ML estimates for real and hypothetical materials:

| Formula | Functional | Remark | ΔE_form [eV per atom] |
|---|---|---|---|
| amorphous Sc62Si28Ta10 oxynitride with 40% N | ML-DFT (r2SCAN) | a learned potential made the glass | -2.54 |